Estimates, from a fitted model

# ML-estimated formation energy [eV/atom]; ML-estimated bulk modulus B [GPa]; ML-estimated melting point [kelvin]; ML-estimated highest optical mode frequency [cm-1]
Al5Ge3 | -0.07 71 835 316
Rb9O13 | -1.1 27.9 734 922
ZnH4(FO)2 | -1.6 32.6 536 2942
CrBr4 | -0.9 13.9 614 304
Fe23C6 | 0.05 170 1390 665
KBrO2F2 | -1.1 16.5 485 745
Mg(AlF4)2 | -3.9 91 1207 716
Sm2MnN3 (Immm) | -1.4 156 1956 596
LaY2Ag2OF9 | -3.5 86 1232 584
NaBrO4 (F-43m) | -0.40 19.2 463 919
La3S4I | -2.4 57 1827 280
V3P | -0.70 204 2034 448
Ta6C5 | -0.73 311 3417 725
Ce0.89Hf0.11O2 | -3.8 203 2707 544
Fe2Mo2O7 | -1.8 105 1406 813
La5Rh3 | -0.64 56 1146 164
Cu3Rh | -0.01 165 1333 251
In2F5 | -2.6 35.7 929 538
Fe2Ag2Br2O7 | -0.61 57 828 732
cesium ozonide | -0.68 15.9 573 1188
Li3AgTe2 | -0.9 32.2 1088 323
Li3FeF6 | -2.9 56 952 646
LuGa2 | -0.63 82 1547 244
MgAg2Cl2O | -1.3 48.2 878 535